Surrogate-model predictions (not first-principles results):

I4/mmm In (110) with an I4/mmm MoSi2 (101) overlayer by ML-r²SCAN+rVV10 (remark: this method failed a lab check) => separation work 1.8 J m-2
tetragonal AlBi2Se4Br [P4/mmm] by ML-r2SCAN meta-GGA => effective mass (holes) 0.5 m_0
amorphous Al2O3/largely disordered NiTa interface by ML-r2SCAN meta-GGA (remark: a learned potential made the glass) => unrelaxed Wad 3.3 J m-2
orthorhombic SrBi2Si3O9(TeO3) [P2_12_12], temperature: 300 by ML-r2SCAN meta-GGA => average lattice thermal conductivity κL at 300 K without isotope scattering (Boltzmann transport equation, r2SCAN) 1.3 W/m·K